| compound | symmetry | method | remark | top zone-centre optical mode [cm^-1] |
|---|---|---|---|---|
| Ca$_3$Te$_2$O$_7$ | Pbcn | ML-DFT (r2SCAN) | without LO-TO splitting | 777 |
| calcium aluminum selenide (CaAl$_2$Se$_4$) | R-3 | ML-r2SCAN0 | without LO-TO splitting | 443 |
| Ti$_5$Ru$_6$Bi$_2$ intermetallic | Pmm2 | ML-DFT (r2SCAN) | without LO-TO splitting | 302 |
| titanium cobalt tin oxide (Ti$_6$Co$_7$Sn$_3$O$_{26}$) | Cm | ML-r2SCAN+U | without LO-TO splitting | 762 |
| SbV3O10 | I4/mmm | ML-r2SCAN+rVV10 | without LO-TO splitting | 1016 |
| thallium gallium fluoride (TlGaF$_6$) | R-3 | ML-DFT (r2SCAN) | without LO-TO splitting | 583 |
| TlCd$_4$Ga$_3$Sb$_4$Te$_4$ | R3m | ML-r2SCAN+rVV10 | without LO-TO splitting | 208 |
| indium cobalt sulfide (InCoS$_3$) | P2$_1$/m | ML-r2SCAN+rVV10 | without LO-TO splitting | 393 |
| BaLaScZrO$_6$ | C2/m | ML-DFT (r2SCAN) | without LO-TO splitting | 756 |
| Ba7Cu28GeSe23 | P1 | ML-r2SCAN+rVV10 | without LO-TO splitting | 258 |
| Mn$_6$B$_5$W$_9$O$_{25}$ | Pm | ML-PBEsol+U | without LO-TO splitting | 1167 |
| barium calcium oxide (Ba$_2$CaO$_3$) | Immm | ML-DFT (r2SCAN) | without LO-TO splitting | 375 |
| Li$_6$HfTi$_5$Ge$_3$F$_{36}$ | P-1 | ML-DFT (r2SCAN) | without LO-TO splitting | 690 |
| LuMnSbO | P4/nmm | ML-DFT (r2SCAN) | without LO-TO splitting | 466 |
| tin manganese tantalum oxide (Sn$_2$Mn$_2$Ta$_2$O$_9$) | P-3c1 | ML-r2SCAN+U | without LO-TO splitting | 803 |
| double perovskite Nd2ZnIrO6 | - | ML-DFT (r2SCAN) | without LO-TO splitting | 653 |